non-crystalline Fe47Cu35Ba18 | ML-r²SCAN (remark: a learned potential made the glass) | formation energy per atom: 0.18 eV atom⁻¹